Estimated by a model fitted to DFT

Formula  Symmetry  Case  Method  Remark  Transition level above valence band (-3/-4) [eV]
monoclinic HfO2  P21/c, no. 14  carbon–molybdenum defect pair (C(i)–Mo(Hf))  estimated HSE06  shallow levels aren't counted  5.38